Surrogate-model predictions

I4/mcm Pt$_{3}$Ge(101)/R$\bar{3}$m KLaTe$_{2}$(0001) by estimated r2SCAN+rVV10 (remark: this method failed a lab check: work of separation) -> work of separation 0.4 J/m²
P4/mmm MnGa(001) on Pa-3 RuTe2(100) by estimated r2SCAN+rVV10 (remark: this method failed a lab check: work of separation) -> work of separation 2.19 J/m²
P6$_{3}$/mmc Ho(10$\bar{1}$0)/I4/mmm Ba$_{4}$Sb$_{2}$O(001) by estimated r2SCAN+rVV10 (remark: this method failed a lab check: work of separation) -> work of separation 0.99 J/m²
Pm$\bar{3}$m Fe$_{4}$N(110)/Cmmm Ta$_{5}$B$_{6}$(010) by estimated r2SCAN+rVV10 -> work of separation 5.43 J/m²
I4/mcm W$_{5}$Si$_{3}$(100)/P6/mmm SrPd$_{5}$(11$\bar{2}$1) by estimated r2SCAN+rVV10 -> work of separation 3.42 J/m²
C2/m Ni$_{3}$Sn$_{4}$(001)/Fm$\bar{3}$m SrF$_{2}$(110) by estimated r2SCAN+rVV10 (remark: this method failed a lab check: work of separation) -> work of separation 0.43 J/m²
Cmcm V$_{2}$B$_{3}$(010)/Pna2$_{1}$ BeSiN$_{2}$(010) by estimated r2SCAN+rVV10 (remark: this method failed a lab check: work of separation) -> work of separation 2.76 J/m²
Ca(111) on Nb2C(0001) (anti-CdI2 structure) by estimated r2SCAN+rVV10 (remark: this method has passed no lab check, and failed one on pairs that react) -> work of separation 2.25 J/m²
C2/m Ni3Sn4(100) on I4/mcm Ni2B(110) by estimated r2SCAN+rVV10 -> work of separation 3.35 J/m²
Pm$\bar{3}$m YAg(110)/P6/mmm HfB$_{2}$(10$\bar{1}$1) by estimated r2SCAN+rVV10 -> work of separation 2.81 J/m²
Pm-3n Nb3Sn(110) on Fm-3m CoSi2(110) by estimated r2SCAN+rVV10 -> work of separation 4.33 J/m²
P4$_{2}$/mnm IrO$_{2}$(110)/I4/mmm Rb$_{2}$CaH$_{4}$(001) by estimated r2SCAN+rVV10 (remark: this method failed a lab check: work of separation) -> work of separation 0.66 J/m²
Fm$\bar{3}$m Au(110)/F$\bar{4}$3m ScPtSb(100) by estimated r2SCAN+rVV10 (remark: this method failed a lab check: work of separation) -> work of separation 2.19 J/m²
I4/mmm In(101)/Im$\bar{3}$m Na(111) by estimated r2SCAN+rVV10 -> work of separation 0.99 J/m²
La(111) on a Mo-terminated Mo$_{3}$Si(110) substrate by estimated r2SCAN+rVV10 (remark: this method has passed no lab check, and failed one on pairs that react) -> work of separation 3.2 J/m²
P6$_{3}$/mmc Na$_{3}$P(10$\bar{1}$0)/R$\bar{3}$m Sr$_{3}$V$_{2}$O$_{8}$(0001) by estimated r2SCAN+rVV10 -> work of separation 0.71 J/m²